According to ML-r²SCAN+rVV10 shifted to the HSE06 gap, C18H15ClO4 (space group P4/n) has a Abbe number of 21.7. According to ML-r²SCAN+rVV10 shifted to the HSE06 gap, AgCs₃I₂BrCl (space group #198) has a Abbe number of 27.8. According to ML-r²SCAN+rVV10 shifted to the HSE06 gap, C₁₂H₁₀HgIn₂ (space group #14) has a Abbe number of 16.8. At the ML-r²SCAN+U+rVV10 shifted to the HSE06 gap level, CdTl₂KCl₅ (space group #71) shows a Abbe number of 24.1. At the ML-r²SCAN shifted to the HSE06 gap level, ZrEu₂K₂H₁₀ (space group #26) shows a Abbe number of 7.2. According to ML-r²SCAN+rVV10 shifted to the HSE06 gap, HfAgCsCl₆ (space group #163) has a Abbe number of 31.6. According to ML-r²SCAN shifted to the HSE06 gap, K4Rb2Mo3O12 (space group P-1) has a Abbe number of 36.3. At the ML-r²SCAN+rVV10 shifted to the HSE06 gap level, Mn11H18Se2Cr (space group P-1) shows a Abbe number of 9.7. According to ML-r²SCAN+rVV10 shifted to the HSE06 gap, BiAgRbBr₆ (space group #5) has a Abbe number of 7.1. At the ML-r²SCAN shifted to the HSE06 gap level, TmTeO₄Cl (space group #12) shows a Abbe number of 29.5. According to ML-r²SCAN+rVV10 shifted to the HSE06 gap, K₉H₆BrCl₂ (space group #71) has a Abbe number of 27.3. According to ML-r²SCAN shifted to the HSE06 gap, Sr2ScVO6 (space group P21/c) has a Abbe number of 9.5.